Surrogate-model predictions for real and hypothetical materials (not simulated directly).

The (10$\bar{1}$1) surface of ZnTaO$_{3}$ (zinc tantalum oxide) [P$\bar{3}$1m, no. 162] was studied in ML-r2SCAN, where its E$_{vac}$ − E$_{VBM}$ equals 6.1 eV.

The (11$\bar{2}$0) surface of Ti$_{7}$Ru$_{4}$Os$_{5}$Sb$_{4}$ (titanium ruthenium osmium antimonide) [R3m, no. 160] was studied in ML-r2SCAN, where its E$_{vac}$ − E$_{VBM}$ equals 4.3 eV.

The (21$\bar{3}$0) surface of magnesium monoiodide [P6$_{3}$/mmc, no. 194] was studied in ML-r2SCAN+rVV10, where its E$_{vac}$ − E$_{VBM}$ equals 4.5 eV.

The (100) surface of NH$_{4}$CN$_{7}$ [P2$_{1}$, no. 4] was studied in ML-r2SCAN, where its E$_{vac}$ − E$_{VBM}$ equals 6.3 eV.

Within ML-r2SCAN+rVV10, the (0001) surface of RaSr$_{2}$P$_{2}$ (radium strontium phosphide) [P$\bar{3}$m1, no. 164] is found to have an E$_{vac}$ − E$_{VBM}$ of 2.7 eV.

The (010) surface of Rb$_{2}$GdThO$_{3}$N [Pm, no. 6] was studied in ML-r2SCAN, where its E$_{vac}$ − E$_{VBM}$ equals 2.2 eV.

Within ML-r2SCAN, the (210) surface of Sr$_{2}$LaPaO$_{6}$ (strontium lanthanum protactinium oxide) [Fm$\bar{3}$m, no. 225] is found to have an E$_{vac}$ − E$_{VBM}$ of 4.1 eV.

The (110) surface of FeSiSe$_{3}$ [C2/c, no. 15] was studied in ML-r2SCAN, where its E$_{vac}$ − E$_{VBM}$ equals 5.2 eV.